formula, symmetry, case, functional, remark, acceptor level (0/−) above Ev [eV]
Sr3CoNbN4, P-1, C on N's site, ML-r2SCAN with HSE06 band edges, further charges may be stable, 0.96
potassium zinc sulfide K2Zn13S14, "I4/mmm, no. 139", Zn-on-S antisite, ML-hybrid DFT (HSE06), further charges may be stable, 2.44
RbBSe3, "P2_1/c, no. 14", F dopant on a Se site, ML-r2SCAN+rVV10 with HSE06 band edges, further charges may be stable, 0.98
CsAs2Se3, Pnma, Te on Se's site, ML-DD-RSH-CAM, further charges may be stable, 1.92
Ag2SnTeS2, "Imm2, no. 44", N dopant on a Te site, ML-hybrid DFT (HSE06), further charges may be stable, 0.33
Ca5(BO3)3F, "Pnma, no. 62", interstitial F, ML-r2SCAN with HSE06 band edges, further charges may be stable, 1.46
Hf3SiO8, "I-42m, no. 121", Fe dopant on a Hf site, ML-hybrid DFT (HSE06), further charges may be stable, 0.82
distrontium titanate (Sr2TiO4), "P2_1/c, no. 14", O vacancy, ML-DD-RSH-CAM, further charges may be stable, 6.58
gallium sesquioxide (Ga2O3), "C2/m, no. 12", Be dopant on a Ga site, ML-DFT (r2SCAN), further charges may be stable, 1.37
strontium tantalum oxide Sr4Ta2O9, "P6_3/m, no. 176", W dopant on a Ta site, ML-DD-RSH-CAM, further charges may be stable, 6.01
CZGeS (Cu2ZnGeS4), "Pmn2_1, no. 31", In dopant on a Zn site, ML-hybrid DFT (HSE06), further charges may be stable, 1.56
Li2BeSiS4, I-4, S on Li's site, ML-hybrid DFT (HSE06), further charges may be stable, 1.94